Machine-learning estimates, not calculations

- orthorhombic Nb2B3(010) on cubic PtSn2(110): ML-predicted r2SCAN+rVV10 ideal work of separation 2.8 J/m²
- V(110) on Sc-ended ScB2(11−21) (aluminium diboride structure): ML-predicted r2SCAN+rVV10 (remark: this method has passed no lab check, and failed one on pairs that react) ideal work of separation 3.1 J/m²
- CuAu(101) coating on GeO2(0001) (quartz structure): ML-predicted r2SCAN+rVV10 (remark: this method failed a lab check: a work of adhesion's change between two substrates) ideal work of separation 0.5 J/m²
- tetragonal Hf2Si(211) on tetragonal CuAu(110): ML-predicted r2SCAN+rVV10 ideal work of separation 3.7 J/m²
- Fd-3m LiGa(110) on P-3m1 BaMg2Bi2(0001): ML-predicted r2SCAN+rVV10 (remark: this method failed a lab check: work of separation) ideal work of separation 0.9 J/m²
- Pm-3m SmRh(100) on R-3m NaYS2(0001): ML-predicted r2SCAN+rVV10 (remark: this method failed a lab check: work of separation) ideal work of separation 1.1 J/m²
- Fm-3m VN(100) on Fm-3m Co(110): ML-predicted r2SCAN+rVV10 ideal work of separation 3.1 J/m²
- P-3m1 Li2CeP2(0001) on Pnma BaCu2Se2(101): ML-predicted r2SCAN+rVV10 ideal work of separation 0.6 J/m²
- hexagonal Sc5Ge3(10-10) on orthorhombic CoB(110): ML-predicted r2SCAN+rVV10 ideal work of separation 4.2 J/m²
- C2/m CoGe(001) on I41/amd YSi2(103): ML-predicted r2SCAN+rVV10 ideal work of separation 3.2 J/m²
- cubic RbBr(100) on trigonal CaZn2As2(0001): ML-predicted r2SCAN+rVV10 ideal work of separation 0.4 J/m²
- rhombohedral LaCuO3(10-14) on orthorhombic GeSe(001): ML-predicted r2SCAN+rVV10 (remark: this method failed a lab check: work of separation) ideal work of separation 1.4 J/m²
- cubic YbHg(110) on rhombohedral HgIn(11-20): ML-predicted r2SCAN+rVV10 ideal work of separation 1.8 J/m²
- orthorhombic Y3Ge4(001) on hexagonal WC(10-11): ML-predicted r2SCAN+rVV10 ideal work of separation 3.4 J/m²
- CsCl-type PrHg(100) on tetragonal Zr2Ni(211): ML-predicted r2SCAN+rVV10 ideal work of separation 2.8 J/m²
- C2221 BaNb2O6(001) on R-3m KLaO2(0001): ML-predicted r2SCAN+rVV10 ideal work of separation 1.1 J/m²
- orthorhombic FeAl3Si2(001) on cubic RbAu(110): ML-predicted r2SCAN+rVV10 (remark: this method failed a lab check: work of separation) ideal work of separation 1.6 J/m²
- P63/mcm Nb5N6(0001) on R-3m HgIn(11-20): ML-predicted r2SCAN+rVV10 ideal work of separation 1.9 J/m²
- Fm-3m LaH2(110) on P-6m2 WC(10-10): ML-predicted r2SCAN+rVV10 ideal work of separation 2.4 J/m²
- λ-NdBO3(011) on tetragonal MnF2(101): ML-predicted r2SCAN+rVV10 ideal work of separation 1 J/m²
- bcc V(100) on tetragonal Hf2Si(211): ML-predicted r2SCAN+rVV10 ideal work of separation 4 J/m²
- Sb(0001) on Mo2N(101) (anti-anatase structure): ML-predicted r2SCAN+rVV10 (remark: this method has passed no lab check, and failed one on pairs that react) ideal work of separation 1.5 J/m²
- Pm-3m LuMg(110) on I41/amd CaCrO4(110): ML-predicted r2SCAN+rVV10 (remark: this method failed a lab check: work of separation) ideal work of separation 2.8 J/m²
- P4/mmm PdHg(101) on P4/mbm RbAlF4(100): ML-predicted r2SCAN+rVV10 (remark: this method failed a lab check: work of separation) ideal work of separation 0.4 J/m²
- cubic Nb3Pt(100) on tetragonal Sn(110): ML-predicted r2SCAN+rVV10 ideal work of separation 3.2 J/m²
- AlB2-type YbSi2(11-20) on hexagonal CdSe(10-10): ML-predicted r2SCAN+rVV10 (remark: this method failed a lab check: work of separation) ideal work of separation 0.9 J/m²
- cubic InAs(110) on orthorhombic RbO(011): ML-predicted r2SCAN+rVV10 ideal work of separation 0.3 J/m²
- rhombohedral GeTe(11-20) on tetragonal AgInSe2(110): ML-predicted r2SCAN+rVV10 ideal work of separation 0.7 J/m²
- bcc Li(100) on rhombohedral CuRhO2(01-12): ML-predicted r2SCAN+rVV10 (remark: this method failed a lab check: work of separation) ideal work of separation 2.7 J/m²
- rhombohedral B6As(0001) on β-Zr2N2S(0001): ML-predicted r2SCAN+rVV10 ideal work of separation 2.9 J/m²
- cubic YB12(111) on α-Ta(110): ML-predicted r2SCAN+rVV10 ideal work of separation 7.5 J/m²
- bcc V(110) on tetragonal Mo5Si3(101): ML-predicted r2SCAN+rVV10 ideal work of separation 5.1 J/m²